Estimates for ideal, clean interfaces

## MgIn2S4(100)/In2S3(001) stack
estimated r2SCAN+rVV10 results
interface separation energy: 0.38 J/m²

## Au(111) deposited on Sr-terminated SrHfO3(010) (orthorhombic perovskite type)
estimated r2SCAN+rVV10 results
remark: this method failed a lab check: a work of adhesion's change between two substrates
work of interfacial separation per unit area: 0.83 J/m²

## P-6m2 LiPd(0001) on P4/mbm RbAlF4(100)
estimated r2SCAN+rVV10 results
remark: this method failed a lab check: work of separation
interface separation energy: 0.7 J/m²

## Pt2Si(100)/ZrOS(110) stack
estimated r2SCAN+rVV10 results
remark: this method failed a lab check: work of separation
interface separation energy: 1.6 J/m²

## F-43m GaN(111)A on P-3m1 CaMg2As2(0001)
estimated r2SCAN+rVV10 results
interface separation energy: 1.89 J/m²

## MnSb(10-11)/Cu(110) stack
estimated r2SCAN+rVV10 results
interface separation energy: 2.41 J/m²

## rock-salt NbN(100)/ScS(100) stack
estimated r2SCAN+rVV10 results
interface separation energy: 0.95 J/m²

## TlInS2(0001)/TlF3(101) stack
estimated r2SCAN+rVV10 results
interface separation energy: 0.92 J/m²

## Os(0001) deposited on BN(0001) (layered boron nitride structure)
estimated r2SCAN+rVV10 results
remark: this method failed its lab check
work of interfacial separation per unit area: 0.5 J/m²

## PtSn(10-10)/FeB(210) stack
estimated r2SCAN+rVV10 results
interface separation energy: 1.88 J/m²

## ErSb(100)/ZrGe2(010) stack
estimated r2SCAN+rVV10 results
interface separation energy: 1.69 J/m²

## Fm-3m YH2(111) on Pnma CuSbS2(001)
estimated r2SCAN+rVV10 results
remark: this method failed a lab check: work of separation
interface separation energy: 2.07 J/m²